At the ML-hybrid DFT (HSE06) level, amorphous aluminum scandium titanium silicon oxide (Sc/(Al+Sc+Ti+Si) = 0.22, Ti/(Al+Sc+Ti+Si) = 0.11, Si/(Al+Sc+Ti+Si) = 0.1) (remark: a learned potential made the glass) shows a predicted bandgap with tail states of 4.64 eV.